ML estimates for materials that may not exist (not simulated directly).

With ML-r2SCAN+rVV10, we obtain for VIrBi3 (space group Pmn21) an interband ε2 (5 eV) of 9.2. Calculations on Mn₂Cu₂Ir₃Ru (space group #129) with ML-r2SCAN yield an interband ε2 (5 eV) of 7.20. Calculations on MgZnGa (space group #12) with ML-r2SCAN yield an interband ε2 (5 eV) of 2.34. With ML-r2SCAN, we obtain for Ti₆Zn₅CuAg₂ (space group #174) an interband ε2 (5 eV) of 8.42. With ML-r2SCAN, we obtain for Cu₆PPt₅Rh₂Pb (space group #1) an interband ε2 (5 eV) of 7.04. With ML-r2SCAN, we obtain for Ca₂Sr₃InGa₅ (space group #187) an interband ε2 (5 eV) of 4.94. With ML-r2SCAN, we obtain for ZnNbCo₂ (space group #123) an interband ε2 (5 eV) of 10.5. Calculations on ScNbIn₂Fe₃ (space group #123) with ML-r2SCAN yield an interband ε2 (5 eV) of 9.4. Calculations on Y₂Ru₃Pd (space group #166) with ML-r2SCAN yield an interband ε2 (5 eV) of 7.45. Calculations on Y₂In₃ (space group #83) with ML-r2SCAN yield an interband ε2 (5 eV) of 7.19. With ML-r2SCAN, we obtain for BiWCr2 (space group Fm-3m) an interband ε2 (5 eV) of 11.7. Calculations on TiV₂Rh (space group #216) with ML-r2SCAN yield an interband ε2 (5 eV) of 10.8.